# Estimates from a network trained on simulations for real and hypothetical materials

ML-r2SCAN gives a Pt5CdAs(100) slab (space group P4/mmm) a WF of 4.90 eV.
ML-r2SCAN predicts that Sc4RuPd (space group P1) has a K0 of 86 GPa.
ML-r2SCAN gives HfB2 on AlGaSb2(001) a γ_int of 2.14 J m⁻².
ML-HSE06 gives SbBiSe2O8 (space group P-1) a predicted band gap of 4.43 eV.
ML-r2SCAN predicts that Sr4PbO5 (space group C2/m) has an isotropic average of the lattice thermal conductivity tensor at 300 K without isotopic disorder (phonon Boltzmann equation, r2SCAN meta-GGA) of 2.46 W/m·K.
ML-r2SCAN+U gives Co(SO4)F (space group P-1) (evaluated at temperature T = 300 K) a monoisotopic lattice thermal conductivity of 3.20 W/m·K.
ML-r2SCAN predicts that ScTcGa (space group P-3m1) has a predicted band gap of 0.00 eV.
ML-HSE06 predicts that a native oxygen interstitial (O_i) in SrAl2O(BO3)2 (space group P63mc) (remark: further charges may be stable) has a trap level Et − Ev (+1/0) of 0.88 eV.
ML-r2SCAN with HSE06's shift predicts that amorphous Si54Y23Ta23 oxide (remark: a learned potential made the glass; this method failed a lab check) has a predicted optical gap E_opt from Tauc extrapolation of 5.35 eV.
ML-HSE06 with spin–orbit coupling predicts that a SiGe (Ge fraction 0.28125)/Si heterostructure grown on Si0.125Ge0.875(110) (remark: this method failed a lab check) has a valence band offset (Si0.71875Ge0.28125 relative to Si) of 0.15 eV.
ML-r2SCAN predicts that NiV3S6 (space group P-4m2) has an intraband plasma energy at the r2SCAN level of 1.27 eV.
ML-r2SCAN gives a SrTi(BO3)2(10-14) slab (space group R-3) a DFT-r2SCAN NH3 adsorption energy of -1.04 eV.
ML-r2SCAN+rVV10 predicts that amorphous Hf51Ni49 oxide (remark: a learned potential made the glass) has a formation energy per atom of -2.97 eV atom⁻¹.
ML-HSE06 gives SnCa2(O2)3 (space group P-1) a predicted band gap of 4.38 eV.
ML-r2SCAN+U predicts that Ni2CoO2(BO3) (space group Pbam) has a formation energy of -1.65 eV atom⁻¹.
ML-r2SCAN+rVV10 gives orthorhombic CaAg(111)/hexagonal Hf(10-11) (remark: this method failed a lab check) a work of interfacial separation of 2.24 J m⁻².